Neural-network predictions for real and hypothetical materials.

glassy Si-Hf-O-N (cation ratio Si:Hf = 64:36, N/(N+O) = 0.37) | ML-DFT-r2SCAN (remark: a learned potential made the glass) | ε(0): 10.4
amorphous Pb78Si10Ti8Ta4 oxide | ML-r2SCAN with HSE06's shift (remark: a learned potential made the glass; this method failed a lab check) | predicted band gap energy by the Tauc method: 3.01 eV
rhombohedral Sc4PdInGa2 (R-3m) | ML-DFT-r2SCAN | predicted band gap Eg: 0.00 eV
Sc2SbSe (P-31c) | ML-r2SCAN+rVV10 | bulk modulus B0: 79 GPa
glassy TiGeTaOx (Ti:Ge:Ta = 44:29:27) | ML-DFT-r2SCAN (remark: a learned potential made the glass) | ε(0): 16.2
orthorhombic Ba4SrHf5Ag4SO19 (Cmc21) | ML-r2SCANh | predicted band gap Eg: 2.54 eV
monoclinic C12H16CdIn2O8 (C2/m) | ML-r2SCAN+rVV10 | mh*: 5.0 m_0
orthorhombic Nb4Mn3Ni (Pmmm) | ML-DFT-r2SCAN | shear modulus μ: 80 GPa